Properties predicted by machine learning for real and hypothetical materials (not calculations)

Compound & Space group & System & Functional & Remark & Result \\
\hline
orthorhombic WBi7VAl32Ta7 & F222 & (0 1 0) slab & ML-r2SCAN meta-GGA & - & surface energy σ 1.13 J/m^2 \\
interface of Al0.0625Ga0.9375As0.4375Sb0.5625 with Zn0.4375Cd0.5625S0.5625Se0.0625Te0.375 (substrate: GaSb(001)) & - & - & ML-HSE06 + spin-orbit coupling & this method failed a lab check & Ev(Al0.0625Ga0.9375As0.4375Sb0.5625) - Ev(Zn0.4375Cd0.5625S0.5625Se0.0625Te0.375) 0.90 eV \\
Na2GaScSe4 & I-4 & - & ML-r2SCAN meta-GGA & - & formation energy per atom -1.29 eV/atom \\
Sn6HgTe4S & Imm2 & - & ML-HSE06 hybrid DFT & - & predicted VBM–CBM gap 0.00 eV \\
tetragonal ZnMg2As2 & I41/acd & vacancy on the As sublattice (VAs) & ML-HSE06 hybrid DFT & further charges may be stable & acceptor ionization energy (0/1-) 1.19 eV \\
Cs3Te4As8PbS12 & C2/m & - & ML-r2SCAN+rVV10 & - & average electron effective mass 1.05 mₑ \\
monoclinic Y8P3Se4 & C2/m & - & ML-r2SCAN meta-GGA & - & ωp 2.80 eV \\
orthorhombic HfAlBO5 & P212121 & - & ML-r2SCAN meta-GGA & - & ion-clamped dielectric constant 3.59 \\
a-Al2O3 with a HfPd metal gate & - & - & ML-r2SCAN meta-GGA & a learned potential made the glass; this method failed a lab check & gate electrode EWF 3.89 eV \\
triclinic Zr8Ba8Si3C3N8 & P1 & - & ML-r2SCAN meta-GGA & - & ωp 1.35 eV \\
triclinic GaPO4F & P1 & at 300 K & ML-r2SCAN+U & - & monoisotopic lattice thermal conductivity 4.1 W/(m·K) \\
La4BiSb3 & P-43m & (110) surface & ML-r2SCAN meta-GGA & - & surface energy σ 0.78 J/m^2 \\
Ge22Se34S44 glass & - & - & ML-r2SCAN with HSE06's shift & a learned potential made the glass; this method failed a lab check & predicted optical band gap (Tauc) 2.07 eV \\
interface of β-(Al0.25Ga0.75)2O3 with β-Al0.25In0.25Ga1.5O3 (substrate: β-Al0.75Ga1.25O3(−201)) & - & - & an ML model of a dielectric-dependent hybrid + spin-orbit coupling & this method failed a lab check & Ec(β-Al0.25In0.25Ga1.5O3) - Ec(β-Al0.5Ga1.5O3) -0.29 eV \\
orthorhombic SrH2(001)/cubic CdSe(110) heterostructure & - & - & ML-r2SCAN+rVV10 with HSE06 band edges & - & Ev(SrH2) - Ev(CdSe) -0.93 eV \\
RbLi2AsS4 & I-42m & - & ML-r2SCAN meta-GGA & - & average electron effective mass 0.71 mₑ \\
orthorhombic CuTb3PO3F10 & Imma & - & ML-r2SCAN meta-GGA & 4f levels left out & predicted VBM–CBM gap 1.72 eV \\
(GeO2)0.837(Y2O3)0.163 glass & - & - & ML-r2SCAN meta-GGA & a learned potential made the glass & energy of formation -2.51 eV/atom \\
monoclinic PrIn3SiSn3S14 & P21/c & at 300 K & ML-r2SCAN meta-GGA & - & monoisotopic lattice thermal conductivity 0.74 W/(m·K) \\
corundum-type Ga2O3(11−20)/Rh(111) interface & - & - & ML-r2SCAN+rVV10 with HSE06 band edges & - & Schottky barrier height for electrons 1.20 eV \\
body-centered tetragonal indium & - & dilute-limit Ir incorporation & ML-r2SCAN meta-GGA & - & enthalpy of dissolution of the solute from its elemental form 0.75 eV \\
orthorhombic Au3SnGaAl4Ta3Sr2 & Cmcm & - & ML-r2SCAN meta-GGA & - & ωp 2.63 eV \\
rhombohedral UNa2RbCl6 & R3 & - & ML-r2SCAN+U+rVV10 & - & average electron effective mass 10.0 mₑ \\
monoclinic ZnV3O13P3 & P21 & - & ML-HSE06 hybrid DFT & - & ion-clamped dielectric constant 3.33 \\